K3InO3 (potassium indium oxide) (#12) / ML-r2SCAN + spin-orbit coupling / conduction-band spin splitting: 0.0 meV